Crystal  Symmetry  System  Functional  Remark  Result
Li2Cu8TeS4  P21/c  -  ML-r²SCAN  -  average electron effective mass 0.3 m₀
Na(110) on BiOCl(001) (matlockite structure)  -  -  ML-r2SCAN+rVV10 with HSE06 band edges  -  Schottky barrier to the conduction band -0.4 eV
amorphous In30Ge24Se46  -  -  ML-r²SCAN  a learned potential made the glass  static relative permittivity εr 25
β-(InxGa1−x)2O3 (x = 0.25)/β-AlxIn1−xGaO3 (x = 0.75) heterojunction, coherently strained to (−201)-oriented β-Al1.25In0.5Ga0.25O3  -  -  an ML model of a dielectric-dependent hybrid + spin-orbit coupling  this method failed a lab check  CBO (β-Al0.75In0.25GaO3 − β-In0.5Ga1.5O3) 0.6 eV
Sc2Co5B2As  P4/mbm  -  ML-r²SCAN  -  intraband plasma frequency 2.7 eV
RbNaCuP  Pmmn  antisite Rb on the P sublattice  ML-r2SCAN with HSE06 band edges  further charges may be stable  (0/1-) level relative to the valence band maximum 1.2 eV
1L arsenene on a Zn(0001) electrode  -  -  ML-r2SCAN+rVV10 with HSE06 band edges  this method failed a lab check  Schottky barrier to the conduction band 0.6 eV
Y3In2Ga2Pt2  P-3  -  ML-r²SCAN  -  G-modulus 45 GPa